Values estimated by a neural network for real and hypothetical materials (not first-principles results)

We ran ML-r²SCAN on SrBi6O4(PO4)4 [P-1] and found that its ε(0) is 34. We ran ML-PBE0 on Sr₃MnCl₈ [P3₂21] and found that its ε(0) is 9. We ran ML-r2SCANh on Li₃AuS₂ [Ibam] and found that its ε(0) is 9. When Mg2ZnS3 [Cc] is calculated with ML-r²SCAN, the ε(0) is 7. We ran ML-HSE06 on ScAlAs2O8 [C2221] and found that its ε(0) is 8. When LaGd₂Y₁₅O₂₇ [C2/c] is calculated with ML-r2SCAN and HSE06, the ε(0) is 13. We ran ML-r2SCAN and HSE06 on Nd₂Al₂Mo₂O₁₁ [P1] and found that its ε(0) is 22. We ran ML-r²SCAN on K2Al2Sb2O7 [P-3m1] and found that its ε(0) is 7. When Mg₂In₃Ag₃Hg₄Te₁₂ [P2₁/m] is calculated with ML-r2SCAN and r2SCAN+rVV10, the ε(0) is 15. We ran ML-r2SCAN and HSE06 on Zr₇TiO₈Se₈ [R3] and found that its ε(0) is 23. When MgI₂ [Pnma] is calculated with ML-r2SCAN and r2SCAN+rVV10, the ε(0) is 7. We ran ML-r2SCAN+U and HSE06 on Al2CrAs3O12 [P-1] and found that its ε(0) is 8.